Estimates, from a fitted model

# ML-estimated Debye temperature [kelvins]
B₃Cl₇ is 159
Ir0.91S0.12Se1.88 is 251
YbCd₂SbO is 201
BiCo is 244
AlPt₀.₉₇Pd₀.₀₃ is 341
Dy6Bi4O15 is 303
Au₀.₆₂Pd₀.₃₈Te₂ is 179
LuInNi is 238
Mg₄Pd₇Sb₆ is 225
Sr3Pd2 is 181
LaCrSeO6 is 458
Ca₃Ga₄Pd₁₂ is 288
NdPdCu₄ is 288
VBFe2 is 682
Sc₀.₄Zr₀.₆Al₃ is 578
O₅GaP is 385